A fitted model's guesses for materials that may not exist (not simulated directly)

formula  theory  remark  electron barrier [eV]
Ca₂In/ZnS(110) Schottky contact  ML-r²SCAN with HSE06 band edges  this method failed a lab check  0.85